GeO$_{2}$-SnO$_{2}$-Ga$_{2}$O$_{3}$ glass (43 mol% SnO$_{2}$ and 7.5 mol% Ga$_{2}$O$_{3}$, balance GeO$_{2}$) was studied in ML-r2SCAN+rVV10 (remark: a learned potential made the glass), where its formation energy equals -1.72 eV atom⁻¹.
LiGe (space group P-3m1) was studied in ML-DFT (r2SCAN), where its estimated band-gap energy equals 0.00 eV.
Within ML-r2SCAN+rVV10 with HSE06 band edges, the ZrB$_{2}$(11$\bar{2}$0)/AgInSe$_{2}$(110) contact (remark: this method failed a lab check) is found to have an n-type SBH of -0.21 eV.
Within ML-HSE06 + SOC, the interface of Al$_{0.25}$Ga$_{0.75}$P with AlAs$_{0.875}$Sb$_{0.125}$ grown on In$_{0.125}$Al$_{0.875}$As(001) (remark: this method failed a lab check) is found to have a CBM of AlAs$_{0.875}$Sb$_{0.125}$ relative to Al$_{0.25}$Ga$_{0.75}$P of 0.22 eV.